Estimates, from a fitted model

# ML-estimated volume per atom [Å³]; ML-estimated room-temperature thermal conductivity [W/m·K]; ML-estimated bulk modulus [GPa]; ML-estimated Young's modulus [GPa]
YBrO (P4/nmm, no. 129) is 20 3.87 44 67
Br₂F₂O₆Sn (P2₁, no. 4) is 15.6 1.51 21 33
dysprosium niobium silicide DyNbSi is 20 10.5 110 150
rubidium titanium palladium bromide Rb₄Ti₃Pd₃Br₂₂ is 32 0.60 13 16
Zn₂TeO is 18.9 3.30 75 72
Ni₂₅S₂₇Sr₆ is 16.8 2.78 78 100
Li₅O₅F is 8.6 3.57 62 100
EuTePH5O7 is 11.2 1.79 45 52
P42/mnm K2H4Fe2O5 is 11.7 2.00 44 51
C₂H₈PO₄Cs₄F is 16.4 0.63 15 20
BaH₁₀C₄N₂Cl₄F₆ is 13.0 1.07 13 15
B4CBr6O is 26 2.55 10 15
P₃H₉Al₅O is 14.3 5.6 23 45
Ca₂Na₂P₃NO₉ (P2₁3, no. 198) is 12.6 1.68 66 80
Li₂AsAu is 15.8 2.54 58 72
barium bismuth sulfide BaBi₂S₆ is 27 1.03 36 39
RbTeClO₃F₄ is 17.6 0.79 15 19
N₂NiLu (Amm2, no. 38) is 11.1 13.7 170 240
MnCePS (P4/nmm, no. 129) is 21 3.04 67 90
calcium beryllium sulfide CaBeS₂ is 18.8 5.1 68 100
MgN2Br is 18.1 4.60 29 43
strontium zirconium selenide SrZr₂Se₅ (P2₁/c, no. 14) is 25 1.17 53 68
LiCs₃Se₂O₈ is 19.3 0.99 24 30
K₃HO₂ is 18.1 2.16 26 31
Fe₃Te₁.₉₅Ti₀.₀₅C₉O₉ is 17.6 3.92 21 30
europium sulfide EuS₅ is 24 1.74 22 32
Nb₂Ba₅Cl₂O₉ is 20 1.67 55 65
Si2Au is 17.7 16.2 110 130
lanthanum manganese aluminum sulfide La₃MnAlS₇ is 23 1.29 61 77
Im-3m HfZrNbAl is 19.7 16.7 120 120
Ga₂GeH₂O₈Sr₂ is 12.7 1.85 77 100
Al₉H₄F₃BrO is 13.9 2.68 53 77